Surrogate-model predictions for real and hypothetical materials (not simulated directly)

We ran ML-r2SCAN+rVV10 on a-AsSbPSe (atomic ratio As:Sb:P:Se = 16:11:4:69) (remark: a learned potential made the glass) and found that its energy of formation is -0.04 eV per atom.
When a-B–Si–Sr–O (29.2 at.% B, 7.4 at.% Si, 2.3 at.% Sr and 61 at.% O) is calculated with ML-r2SCAN+rVV10 (remark: a learned potential made the glass), the energy of formation is -2.68 eV per atom.